Surrogate-model predictions

compound	method	remark	W_sep [J/m2]
hexagonal LaCu2(10-11)/tetragonal TaBO4(110) junction	ML-estimated r²SCAN+rVV10	this method failed a lab check: work of separation	1.23
monoclinic TaTe2(20-1)/orthorhombic Cu3Ge(001) junction	ML-estimated r²SCAN+rVV10	-	0.91
orthorhombic NbB(010)/hexagonal PrBr3(11-20) junction	ML-estimated r²SCAN+rVV10	this method failed a lab check: work of separation	0.92
hexagonal NdGa2(0001)/orthorhombic V6Si5(110) junction	ML-estimated r²SCAN+rVV10	-	3.07
rhombohedral NaLuS2(0001)/cubic Si(111) junction	ML-estimated r²SCAN+rVV10	-	0.59
tetragonal Nb21S8(110)/cubic Cu(100) junction	ML-estimated r²SCAN+rVV10	-	3.44
cubic Ta(110)/cubic SrPd2(111) junction	ML-estimated r²SCAN+rVV10	-	2.62
cubic DyH2(111)/rhombohedral MgPSe3(0001) junction	ML-estimated r²SCAN+rVV10	this method failed a lab check: work of separation	1.15
Cmcm CrB(111) on Cmcm CaPtO3(010)	ML-estimated r²SCAN+rVV10	this method failed a lab check: work of separation	2.27
tetragonal Mo2B(001)/monoclinic Cu6Sn5(001) junction	ML-estimated r²SCAN+rVV10	-	3.2
cubic Rh(100)/hexagonal Re(10-10) junction	ML-estimated r²SCAN+rVV10	-	5.82
I4/mmm TiGa3(112) on Fm-3m Au(110)	ML-estimated r²SCAN+rVV10	-	2.33
cubic Mo3Al2C(110)/hexagonal NbSi2(10-10) junction	ML-estimated r²SCAN+rVV10	-	3.93
V(110) in contact with Zr-terminated SrZrO3(101)	ML-estimated r²SCAN+rVV10	this method failed a lab check: a work of adhesion's change between two substrates	2.19
P-3m1 BaMg2Sb2(0001) on Pna21 ZnSiN2(100)	ML-estimated r²SCAN+rVV10	-	1.44
cubic AlSb(110)/tetragonal Cu2CdSnTe4(001) junction	ML-estimated r²SCAN+rVV10	-	0.39